Rough figures, taken from calculations and perturbed at random

We ran approximate HSE06 on a missing Si atom neighboring interstitial O in beta-silicon nitride (remark: the host may rearrange around v_Si–O_i(-5); v_Si–O_i(-5) may not be converged; v_Si–O_i can rearrange into a lower defect; v_Si can rearrange into a lower defect; the host may rearrange around O_i(-2)) and found that its pair binding energy for v$_{Si}$ (q = -3) + O$_{i}$ (q = -2) -> (v$_{Si}$–O$_{i}$) (q = -5) (> 0 is attractive) is -1.15 eV.
When Hf on Ge's site next to P on Ge's site in alpha-quartz GeO2 (P3121) is calculated with approximate HSE06, the pair binding energy for neutral defects (> 0 is attractive) is 0.53 eV.
When a C-on-Si substitution neighboring a N-on-O substitution in α-quartz silicon dioxide (#154) is calculated with approximate HSE06 (remark: C_Si–N_O(+2) has rearranged away from the named sites), the pair binding energy for C$_{Si}$ (q = +1) + N$_{O}$ (q = +1) -> (C$_{Si}$–N$_{O}$) (q = +2) (> 0 is attractive) is 1.69 eV.
When an O-on-C substitution neighboring antisite Si on the C sublattice in 4H-silicon carbide is calculated with approximate HSE06, the pair binding energy for Fermi level at the conduction band minimum (> 0 is attractive) is 1.37 eV.
We ran approximate HSE06 on F on O's site next to a vacancy of Zr in ZrSiO4 (I41/amd) and found that its pair binding energy for F$_{O}$ (q = +1) + v$_{Zr}$ (q = -2) -> (F$_{O}$–v$_{Zr}$) (q = -1) (> 0 is attractive) is 2.06 eV.
When La on Zr's site next to Sc on Hf's site in HfZrO4 (Pc) (an ordered alloy) is calculated with approximate HSE06 (remark: the host may rearrange around La_Zr–Sc_Hf(+2); the host may rearrange around La_Zr(+2); the host may rearrange around Sc_Hf(+1)), the pair binding energy for Fermi level at the host's own trapped hole's level (> 0 is attractive) is 1.34 eV.
When an In-on-Zn substitution neighboring a N-on-O substitution in wurtzite zinc(II) oxide is calculated with approximate HSE06, the pair binding energy for In$_{Zn}$ (q = +1) + N$_{O}$ (q = -1) -> (In$_{Zn}$–N$_{O}$) (q = 0) (> 0 is attractive) is 1.22 eV.